Machine-learning estimates, not calculations

Formula, Symmetry, System, Method, Remark, Result
monoclinic hafnia, -, vacancy-N pair (V(O)–N(O)), ML-predicted HSE06, shallow levels aren't counted, transition level above valence band (+6/+4) 0.9 eV
silicon, -, Fe-N pair (Fe(i)–N(Si)), ML-predicted HSE06, shallow levels aren't counted, transition level above valence band (0/-1) 1.1 eV
h-boron nitride, P63/mmc, pair made of vanadium at an interstitial site and a B vacancy, ML-HSE06, shallow levels aren't counted, transition level above valence band (+1/0) 2.24 eV
beta-gallium(III) oxide, -, Ga-Te pair (Ga(i)–Te(O)), ML-estimated HSE06, shallow levels aren't counted, transition level above valence band (+7/+5) 0.21 eV